Estimates from a network trained on simulations for real and hypothetical materials (not simulated directly).

Formula	Symmetry	System	Functional	Remark	Ionization energy [eV]
Bi3NO6 (11-1)	P2/c	from the bulk band edges	ML-r2SCAN	-	5.6
CaSi2B2O8 (20-1)	P-1	from the bulk band edges	ML-r2SCAN	-	6.8
PrTa3C2O13 (100)	P21/m	from the bulk band edges	ML-HSE06	4f levels left out	8.7
Al9Sb8N (120)	P1	from the bulk band edges	ML-HSE06	-	5.0
VBiPtPb2O8 (-111)	P-1	from the bulk band edges	ML-r2SCAN	-	5.7
LiGaCl4 (100)	P21/c	from the bulk band edges	ML-HSE06	-	8.9
orthorhombic antiperovskite Sr3SiO (001)	-	from the bulk band edges	ML-HSE06	-	1.8
Ca3MgO4 (102)	P4/mmm	from the bulk band edges	ML-HSE06	-	5.0
Ac2PtO2 (105)	I4/mmm	from the bulk band edges	ML-HSE06	-	3.5
Na2GeS3 (100)	P21/c	from the bulk band edges	ML-r²SCAN+rVV10	-	5.2
CsReF6 (11-20)	R-3	from the bulk band edges	ML-r2SCAN	-	6.2
Mg8Ge7SiAs12P4 (1-21)	P1	from the bulk band edges	ML-HSE06	-	5.5